Surrogate-model predictions

According to ML-r2SCAN+rVV10, Pnma LaInO3(110) on Cm AlGa3N4(010) [wurtzite (11-20)] has a work of interfacial separation of 2.3 J m⁻².
At the ML-r2SCAN+rVV10 level, Pd (100) on top of Li (110) shows a work of interfacial separation of 3.4 J m⁻².
At the ML-r2SCAN+rVV10 level, Zr (0001) on top of CuBr (110) (remark: this method failed a lab check: work of separation) shows a work of interfacial separation of 2.4 J m⁻².
According to ML-r2SCAN+rVV10, I4/mmm Sr4P2O(001) on P-31m CdAs2O6(10-12) has a work of interfacial separation of 2.3 J m⁻².
According to ML-r2SCAN+rVV10, WSi₂ (001) on top of ZrRu (100) has a work of interfacial separation of 5.5 J m⁻².
At the ML-r2SCAN+rVV10 level, ZrRu (100) on top of HfGeO₄ (001) (remark: this method failed a lab check: work of separation) shows a work of interfacial separation of 3.2 J m⁻².
At the ML-r2SCAN+rVV10 level, LaCu₂ (101̄0) on top of Bi₂O₂Te (103) (remark: this method failed a lab check: work of separation) shows a work of interfacial separation of 1.9 J m⁻².
At the ML-r2SCAN+rVV10 level, R-3m RbHoO2(0001) on I-42d AgInSe2(101) shows a work of interfacial separation of 0.4 J m⁻².
According to ML-r2SCAN+rVV10, Hf₂Te (001) on top of YCrO₃ (001) (remark: this method failed a lab check: work of separation) has a work of interfacial separation of 1.6 J m⁻².
According to ML-r2SCAN+rVV10, Co₂MnSi (110) on top of AlB2-type YSi₂ (101̄0) has a work of interfacial separation of 3 J m⁻².
According to ML-r2SCAN+rVV10, V₂AlC (0001) on top of TiSi₂ (021) (Cmcm) has a work of interfacial separation of 4.4 J m⁻².
According to ML-r2SCAN+rVV10, NdZn (100) on top of SrTiN₂ (001) (remark: this method failed a lab check: work of separation) has a work of interfacial separation of 1.2 J m⁻².